Machine-learning estimates, not calculations

Ga2O3 (C2/m), molybdenum diffusing interstitially, β-phase, 6+ charge state by ML-HSE06 => migration barrier 2.02 eV
CaF2 (Fm-3m), diffusion of the Hf_Ca-V_Ca complex, fluorite-type, 2- charge state by ML-predicted r2SCAN => migration barrier 2.49 eV
Al2O3 (C2/m), nitrogen diffusing interstitially, θ-phase, 1+ charge state by estimated HSE06 => migration barrier 1.78 eV
GaSb (F-43m), tantalum diffusing interstitially, zinc-blende, 3+ charge state by ML-r2SCAN => migration barrier 1.52 eV
LiTaO3 (R3c), platinum diffusing interstitially, rhombohedral, neutral charge state by estimated r2SCAN => migration barrier 1.22 eV
Ge (Fd-3m), diffusion of the Te_Ge-V_Ge complex, diamond-cubic, 1+ charge state by ML-predicted r2SCAN => migration barrier 1.32 eV
BAs (F-43m), silver diffusing interstitially, zinc-blende, neutral charge state by ML-HSE06 => migration barrier 1.08 eV
ZrO2 (P21/c), Mo migration by the interstitial mechanism, monoclinic, charge +6 by ML-r2SCAN => migration barrier 2.23 eV
ordered In0.5Ga0.5As (P-4m2), hydrogen diffusing interstitially, ordered zinc-blende, 1- charge state by ML-r2SCAN => migration barrier 0.72 eV
BeO (P6_3mc), arsenic diffusing interstitially, wurtzite, 5+ charge state by surrogate r2SCAN => migration barrier 3.49 eV
CdTe (F-43m), gold diffusing interstitially, zinc-blende, 1+ charge state by ML-predicted HSE06 => migration barrier 0.53 eV